Estimates for ideal, clean interfaces

According to estimated r2SCAN+rVV10, La(111) on CaO(001) (rock salt structure) (remark: this method failed a lab check: a work of adhesion's change between two substrates) has a work of separation of 0.84 J m-2.

At the estimated r2SCAN+rVV10 level, Cmc2_1 MoP2(010)/R-3m MgCN2(01-12) (remark: this method failed a lab check: work of separation) shows a work of separation of 0.64 J m-2.

At the estimated r2SCAN+rVV10 level, I4/mcm Ta2B(101)/P4/mcc NbTe4(111) shows a work of separation of 2.82 J m-2.

According to estimated r2SCAN+rVV10, Fd-3m LuRh2(100)/Pm-3n W(111) has a work of separation of 5.29 J m-2.

At the estimated r2SCAN+rVV10 level, C2/m NbAs2(20-1)/R-3m RbLuS2(0001) (remark: this method failed a lab check: work of separation) shows a work of separation of 0.4 J m-2.

At the estimated r2SCAN+rVV10 level, Fdd2 Y3Ge5(011)/Pm-3m NbRh3(110) shows a work of separation of 4.28 J m-2.

At the estimated r2SCAN+rVV10 level, Im-3m Cs(110) on P63/mmc CuS(0001) shows a work of separation of 1.21 J m-2.

At the estimated r2SCAN+rVV10 level, I4/mmm Pt2Si(101)/R-3c GaF3(01-12) (remark: this method failed a lab check: work of separation) shows a work of separation of 0.47 J m-2.

At the estimated r2SCAN+rVV10 level, P-6m2 TaN(10-10)/Pm-3m TiRe(110) shows a work of separation of 3.78 J m-2.

According to estimated r2SCAN+rVV10, P4/nmm BiOCl(001)/F-43m ScPtSb(100) has a work of separation of 0.56 J m-2.

According to estimated r2SCAN+rVV10, P6/mmm CoSn(0001) on Fd-3m HfW2(111) has a work of separation of 5.36 J m-2.

At the estimated r2SCAN+rVV10 level, Pmmn Cu3Al(001)/R-3m PtTe(0001) shows a work of separation of 1.21 J m-2.